{"compound": "H₂IRbSe", "space_group": "Pmma", "method": "ML-HSE06", "estimated band gap [eV]": 4.56}
{"compound": "Ca₂O₁₂Rb₂S₃ langbeinite", "method": "ML-HSE06", "estimated band gap [eV]": 7.33}
{"compound": "Ac₁₀S₂₁Si₁₀Te₁₄", "space_group": "Cm", "method": "ML-GW (G₀W₀@r2SCAN)", "estimated band gap [eV]": 2.76}
{"compound": "Br₅Rb₂Sb", "space_group": "Pnma", "method": "ML-GW (G₀W₀@r2SCAN)", "estimated band gap [eV]": 4.43}
{"compound": "Ca₅O₈TiZn", "space_group": "P1", "method": "ML-HSE06", "estimated band gap [eV]": 4.83}
{"compound": "Be₃C₃Sc₂", "space_group": "P6₃/mcm", "method": "ML-HSE06", "estimated band gap [eV]": 0.27}
{"compound": "BaCdGeTe2S", "space_group": "P21/c", "method": "ML-HSE06", "estimated band gap [eV]": 1.99}
{"compound": "HfK₄Te₄", "space_group": "R-3", "method": "ML-HSE06", "estimated band gap [eV]": 3.12}
{"compound": "KO₂Sn", "space_group": "R-3m", "method": "ML-HSE06", "estimated band gap [eV]": 0.41}
{"compound": "AsLiMgSe₄", "space_group": "I-4", "method": "ML-HSEsol", "estimated band gap [eV]": 2.20}
{"compound": "Al₄La₅Mg", "space_group": "P4/mmm", "method": "ML-HSE06", "estimated band gap [eV]": 0.00}
{"compound": "GaLuS₂", "space_group": "P312", "method": "ML-HSE06", "estimated band gap [eV]": 1.23}
{"compound": "As₄Mn₃O₁₂Ra", "space_group": "P4/mnc", "method": "ML-HSE06", "estimated band gap [eV]": 3.86}
{"compound": "W2Fe2C3", "space_group": "P63/mmc", "method": "ML-HSE06", "estimated band gap [eV]": 0.00}
{"compound": "Al₂CdN₄Sn", "space_group": "I-42d", "method": "ML-HSEsol", "estimated band gap [eV]": 2.50}
{"compound": "CrRhAsO6", "space_group": "P-31c", "method": "ML-HSE06", "estimated band gap [eV]": 0.00}
{"compound": "C7H12Cl3NO4Se", "space_group": "P-1", "method": "ML-HSE06", "estimated band gap [eV]": 4.17}
{"compound": "Al₆Mg₅O₁₄", "space_group": "Ima2", "method": "ML-HSE06", "estimated band gap [eV]": 5.63}
{"compound": "Cd₃Mg₂Te₅", "space_group": "I-4m2", "method": "ML-HSE06", "estimated band gap [eV]": 2.14}
{"compound": "CoAg3N3Cl3O12", "space_group": "Fm-3", "method": "ML-HSE06", "estimated band gap [eV]": 3.19}
{"compound": "Be₂GeP₄Sn", "space_group": "I-4", "method": "ML-HSE06", "estimated band gap [eV]": 1.45}
{"compound": "C₂₄H₃₅Br₂NO₅", "space_group": "P1", "method": "ML-HSE06", "estimated band gap [eV]": 4.89}
{"compound": "InK₆Nb₁₃O₃₈Rh", "space_group": "P-31c", "method": "ML-HSE06", "estimated band gap [eV]": 1.99}
{"compound": "Nd₆O₁₂Ru", "space_group": "Im-3m", "method": "ML-HSE06", "remark": "4f levels left out", "estimated band gap [eV]": 0.68}